ML-r²SCAN gives BaGaSnH (P3m1) an εs of 20.9.

ML-r2SCAN and r2SCAN+rVV10 gives Zn₂Hg₂CS₆ (Cc) an εs of 13.8.

ML-r2SCAN+D4 predicts that TePt₄C₃O₁₆ (P2₁) has an εs of 9.4.

ML-r2SCAN+U and HSE06 gives Tl₂SeSF₆ (R3) an εs of 12.4.

ML-r2SCAN and r2SCAN+rVV10 gives Tl2CeP2S7 (P21/c) an εs of 13.4.

ML-r2SCAN, with HSE06's ε∞ gives Gd₂Mg₃W₂O₁₂ (I4₁/acd) an εs of 17.8.

ML-r²SCAN gives MgAlFeNiO₅ (C2/m) an εs of 11.3.

ML-r2SCAN and r2SCAN+rVV10 predicts that KYSnS4 (P21) has an εs of 9.7.